Estimates from a network trained on simulations for materials that may not exist (not first-principles results).

the silver copper scandium fluoride AgCuScF₆ in C2/c was studied in ML-DFT (r2SCAN), where its predicted band gap with SOC equals 0.93 eV.

Pt2Zn3Au2 in C2/m was studied in ML-DFT (r2SCAN), where its predicted band gap with SOC equals 0.00 eV.

Zn2SiSn2As3P3 in Cm was studied in ML-r2SCAN+rVV10, where its predicted band gap with SOC equals 0.50 eV.

Within ML-DFT (r2SCAN), intermetallic Zr₂AlFe₆Ni₉ in P-6 is found to have a predicted band gap with SOC of 0.00 eV.

CuMg₂MoPt₁₄Sn₂ in Amm2 was studied in ML-hybrid DFT (HSE06), where its predicted band gap with SOC equals 0.01 eV.

Within ML-hybrid DFT (HSE06), the potassium lithium gallium oxide K₂Li₃GaO₄ in Ibam is found to have a predicted band gap with SOC of 5.56 eV.

YAuZn2In in Imm2 was studied in ML-DFT (r2SCAN), where its predicted band gap with SOC equals 0.00 eV.

Bi3PTe3 in R3m was studied in ML-HSE06+D3, where its predicted band gap with SOC equals 0.00 eV.

Within ML-DFT (r2SCAN), La12Sn5Sb10Rh3 in Pm is found to have a predicted band gap with SOC of 0.00 eV.

B4H4N2P2 in P21/c was studied in ML-hybrid DFT (HSE06), where its predicted band gap with SOC equals 3.51 eV.

intermetallic FePt₂Sc₂ in C2/m was studied in ML-DFT (r2SCAN), where its predicted band gap with SOC equals 0.00 eV.

Within ML-hybrid DFT (HSE06), the strontium zirconium oxide SrZr₂O₅ in Pnma is found to have a predicted band gap with SOC of 5.42 eV.

Ir₂NiO₉PbTi₂ in P1 was studied in ML-HSEsol, where its predicted band gap with SOC equals 2.02 eV.

Within ML-DFT (r2SCAN), the lithium aluminum sulfide Li₃AlS₂ in P6₃/mmc is found to have a predicted band gap with SOC of 0.73 eV.

Within ML-hybrid DFT (HSE06), B15H13FO2 in P-1 is found to have a predicted band gap with SOC of 4.86 eV.

Ca3Y6In2Ga4Au6 in P-42m was studied in ML-DFT (r2SCAN), where its predicted band gap with SOC equals 0.00 eV.

Mg3GeO4F2 in Cmc21 was studied in ML-hybrid DFT (HSE06), where its predicted band gap with SOC equals 5.67 eV.

Within ML-hybrid DFT (HSE06), BeCl2 in P-4m2 is found to have a predicted band gap with SOC of 7.37 eV.

CaNi₂O₁₂Te₄Zn in C2/m was studied in ML-hybrid DFT (HSE06), where its predicted band gap with SOC equals 4.15 eV.

ordered BGa₁.₅Al₀.₅As₃ in P2₁ was studied in ML-hybrid DFT (HSE06), where its predicted band gap with SOC equals 1.56 eV.

Ag₁₂Al₁₁InS₁₂Se₁₂ in P1 was studied in ML-r2SCANh, where its predicted band gap with SOC equals 2.47 eV.

Cu2NiTeO6 in I212121 was studied in ML-r2SCAN+U, where its predicted band gap with SOC equals 1.62 eV.

Within ML-hybrid DFT (HSE06), DyVO4 in I41/a (remark: 4f levels left out) is found to have a predicted band gap with SOC of 4.30 eV.

Within ML-r2SCAN+U, the lanthanum manganese protactinium oxide LaMn₂PaO₈ in I-4 is found to have a predicted band gap with SOC of 1.29 eV.

Am₂BO₈Sb₃Sc₆ in P-3m1 was studied in ML-hybrid DFT (HSE06), where its predicted band gap with SOC equals 0.14 eV.

Within ML-hybrid DFT (HSE06), the potassium strontium lanthanum bromide KSrLaBr₆ in P-31c is found to have a predicted band gap with SOC of 5.57 eV.

intermetallic Ca₄Pt₃Ni in Pmm2 was studied in ML-DFT (r2SCAN), where its predicted band gap with SOC equals 0.00 eV.

AlCuHgMgTe₄ in Pc was studied in ML-hybrid DFT (HSE06), where its predicted band gap with SOC equals 1.47 eV.

Within ML-hybrid DFT (HSE06), Ag₂AlBO₄ in P2₁/c is found to have a predicted band gap with SOC of 2.55 eV.

Within ML-DFT (r2SCAN), As₁₂CdPt₁₃Sr₉ in Immm is found to have a predicted band gap with SOC of 0.00 eV.

Within ML-DFT (r2SCAN), Mn₄PdTe₄Zr₄ in P3 is found to have a predicted band gap with SOC of 0.00 eV.

AcFO₄Te in R3m was studied in ML-hybrid DFT (HSE06), where its predicted band gap with SOC equals 4.50 eV.